Values estimated by a neural network for possibly hypothetical materials (not calculations).

face-centered cubic Au(100) contact on cubic GaSb(110)
functional: ML-r2SCAN+rVV10 with HSE06 band edges
remark: this method failed a lab check
barrier height Φ_Bn: 0.5 eV